Calculated results with some random noise added

compound; system; method; remark; donor level (0/+) above Ev [eV]
ferroelectric orthorhombic HfO2; La-Al pair (La_Hf–Al_Hf); approximate HSE; "the host may rearrange around Al_Hf–La_Hf(+1); the host may rearrange around Al_Hf–La_Hf(0)"; 1